Estimates, from a fitted model

Columns: ML-estimated characteristic Debye temperature [K]; ML-estimated volume modulus [GPa]; ML-estimated total thermal conductivity [W/(m K)]; ML-estimated volume per atom [Å^3]; ML-estimated highest phonon frequency [cm⁻¹]
CMn2Pd, 368 150 12.8 11.80 580
Au0.62Pt0.38Te2, 184 51 1.35 26.3 170
LaSn4, 197 53 20.9 27.6 150
CeNi2O2, 352 150 3.20 12.56 470
Mn5Si6, 677 160 9.3 11.97 470
MgNd4Pd, 175 45 1.18 29.2 180
CdMnO6Yb2, 390 170 2.43 11.65 650
CdFe2Gd6, 190 48 4.01 26.3 170
CuInSm, 263 74 15.3 21.8 180
CCa3Mo36Si9, 436 230 15.9 15.33 450
Al2LaPd5, 314 130 31.3 16.52 300
Pb3PdSr, 143 51 19.5 27.8 150
BaCePt, 132 32 3.91 33.9 130
Ta1.8Ti0.2GaNi3, 294 200 9.1 13.51 300
FePSSm, 355 90 3.30 18.15 380
Ge5H8O2NaBr4 (P21/c), 167 12 0.93 18.92 2400
BiPtO, 214 150 15.0 17.28 410
Er0.08Sc0.92Os2, 305 250 11.5 16.56 320
CuRu2Se4, 216 100 2.23 18.87 280
CdMg2S5, 336 63 1.98 20.1 420
Al2CErNi2, 384 140 20.3 13.75 610
SrCuBi2, 169 48 15.5 27.8 150
Bi3Pd, 129 54 10.9 26.9 140
BiPdSn, 181 90 15.2 22.9 160
MgPd5, 296 160 52 15.19 260
P3C2, 270 17 16.0 18.41 1400
Ba3TiNb2O9, 499 160 12.8 13.39 700
Mo0.96Re0.04, 451 270 110 15.49 270
monoclinic Se2SnSr (P21/c, monoclinic), 211 42 1.02 28.9 170
AuErP, 252 110 2.31 19.57 280
HfMoV, 282 170 18.4 17.23 310
B4N, 1400 210 95 7.24 1300